GaSb (F-43m), Mn replacing Ga by ML-r2SCAN+rVV10 with HSE06 band edges (remark: further charges may be stable) -> (0/-) defect level above the top of the valence band 0.1 eV
Al2FeS4 (P-3c1), missing S atom by ML-r2SCAN+rVV10 with HSE06 band edges (remark: further charges may be stable) -> (0/-) defect level above the top of the valence band 1.8 eV
BaBPO5 (P3221), Na on Ba's site by ML-DD-RSH-CAM (remark: further charges may be stable) -> (0/-) defect level above the top of the valence band 2.3 eV
TiMgO3 (R3c), N replacing O by ML-r2SCAN with HSE06 band edges (remark: further charges may be stable) -> (0/-) defect level above the top of the valence band 2.2 eV
ZnBe2Se2O (Cmc21), missing O atom by ML-DD-RSH-CAM (remark: further charges may be stable) -> (0/-) defect level above the top of the valence band 3.9 eV
Cu2MgSiTe4 (I-42m), Li on Mg's site by ML-r2SCAN+rVV10 with HSE06 band edges (remark: further charges may be stable) -> (0/-) defect level above the top of the valence band 0.0 eV
Zn2CuF6 (P21/c), O replacing F by ML-HSE06 (remark: further charges may be stable) -> (0/-) defect level above the top of the valence band 2.8 eV
CdZn2S3 (Fdd2), V on Zn's site by ML-r2SCAN+rVV10 with HSE06 band edges (remark: further charges may be stable) -> (0/-) defect level above the top of the valence band 3.2 eV
CaO2 (C2/c), N replacing O by ML-r2SCAN with HSE06 band edges (remark: further charges may be stable) -> (0/-) defect level above the top of the valence band 2.9 eV
GaBN2 (P3m1), missing Ga atom by ML-HSE06 (remark: further charges may be stable) -> (0/-) defect level above the top of the valence band 1.2 eV
Be2CdTe3 (Fdd2), missing Te atom by ML-DD-RSH-CAM (remark: further charges may be stable) -> (0/-) defect level above the top of the valence band 2.1 eV
Ba2LaSbO6 (R-3), N on O's site by ML-DD-RSH-CAM (remark: further charges may be stable) -> (0/-) defect level above the top of the valence band 3.4 eV